Learned estimates of DFT results:

Sn8Ni7Co (P-1) / ML-r2SCAN meta-GGA / bulk elastic modulus 118 GPa
Sr3B6O11F2 (P21) / ML-r2SCAN meta-GGA / bulk elastic modulus 93 GPa